molybdenum ditelluride monolayer on a zirconium (101̄0) electrode | ML-r²SCAN+rVV10 | unrelaxed work of adhesion: 1.8 J/m2
Bi₃InN₇ (C222₁) | ML-r²SCAN+rVV10 | estimated band-gap energy: 0.0 eV
Sr₄YW₃O₁₂ (P31c) | ML-r²SCAN+U | effective mass of electrons: 1.9 m_0
arsenene monolayer on a nickel (110) electrode | ML-r²SCAN+rVV10 | unrelaxed work of adhesion: 2.9 J/m2
La₂O₃ (P3₁21), (112̄2)-oriented surface | ML-r²SCAN+rVV10 | surface energy σ: 1.1 J/m2
Mn₄Ni₃ (P1̄) | ML-r2SCAN meta-GGA | K0: 131 GPa
Ti₂Co₂Rh₂GaAl (P4̄m2) | ML-r2SCAN meta-GGA | shear modulus G: 95 GPa
V₂WO₈ (Cm), v_V (q = 0) center, V-rich regime | ML-r2SCAN meta-GGA | ΔEf: 11.4 eV
VRh₅Gd₂ (I4/mmm) | ML-r2SCAN meta-GGA | shear modulus G: 68 GPa
C₃₂H₂₈F₆N₈O₄Zn (P1̄), Cl_F center | ML-HSE06 hybrid DFT (remark: further charges may be stable) | (0/-) defect level above the top of the valence band: 4.5 eV
ordered Hg₀.₄Zn₀.₆O (P3̄m1), (0001)-oriented surface | ML-DFT (PBEsol) | surface energy σ: 0.4 J/m2
Al₂Te₃ (C2/m), F_Te center | an ML model of the study of a defect (r²SCAN+rVV10, against HSE06's band edges) (remark: further charges may be stable) | defect formation energy E_f (EF at midgap, most favorable chemical potentials): 1.5 eV
Fe3VCl8 (R-3m) | ML-r²SCAN+U+rVV10 | estimated band-gap energy: 1.7 eV
NbFe4Cu (F-43m) | ML-r2SCAN meta-GGA | Drude plasma frequency: 3.3 eV
Ba5Ti4Ga6Sn5 (Pnma), (100) surface | ML-r2SCAN meta-GGA | surface energy σ: 0.7 J/m2
Pr₂SeO₂ (P3̄m1) | ML-HSE06 hybrid DFT | formation energy per atom: -3.2 eV per atom
GdYRh₂Cl₄O₄ (P3m1) | ML-HSE06 hybrid DFT | estimated band-gap energy: 3.0 eV
LaZr₁₄Zn₉Mo₃ (P2/c) | ML-r2SCAN meta-GGA | Drude plasma frequency: 1.9 eV
junction between KₓAg₁₋ₓNbO₃ (x = 0.5) and CsSbO₃, pseudomorphic on NaTaO₃(001) | an ML model of a dielectric-dependent hybrid with spin–orbit coupling (remark: this method failed a lab check) | conduction band lineup (CsSbO₃ measured from K₀.₅Ag₀.₅NbO₃): -1.6 eV
Rb₂MgO₂ (Ibam), (010)-oriented surface | ML-r²SCAN+rVV10 | IP: 2.2 eV
Tc₃PaIBr₃Cl₃ (P2₁/c) | ML-r2SCAN meta-GGA | electronic dielectric permittivity εel (r2SCAN meta-GGA): 6.3
MgAl₂GeN₄ (I4̄) | ML-r2SCAN meta-GGA | K0: 187 GPa
a-MgO/Si₃Ge stack | ML-r²SCAN with hybrid band edges, after melting in r²SCAN (remark: this method failed a lab check) | conduction band offset (MgO minus Si₃Ge): 1.6 eV
Cr₄VGe₃ (I4/mcm), v_Cr (q = 0) center, Cr-rich regime | ML-r2SCAN meta-GGA | ΔEf: 0.5 eV